{"compound": "intermetallic Nb2UBi2", "space_group": "R-3m, rhombohedral", "method": "ML-r2SCAN+rVV10", "formation energy with spin-orbit coupling [eV/atom]": -0.1}
{"compound": "Sr2Pd6SbAs", "space_group": "R-3m, rhombohedral", "method": "ML-DFT (r2SCAN)", "states at the Fermi level [per eV per atom]": 0.45}